{"compound": "Zn6CuV", "space_group": "Amm2", "method": "ML-r2SCAN", "bulk modulus B0 [GPa]": 108}
{"compound": "HgZn3S4", "space_group": "I-42m", "method": "ML-r2SCAN", "remark": "without LO-TO splitting", "ω_max(Γ) [1/cm]": 319}
{"compound": "MgCa8Sr2(0 0 1) surface", "space_group": "C2/m", "method": "ML-r2SCAN", "specific surface energy [J m-2]": 0.45}
{"compound": "Ti4Sn2O9", "space_group": "C2", "method": "ML-r2SCAN", "remark": "without LO-TO splitting", "ω_max(Γ) [1/cm]": 755}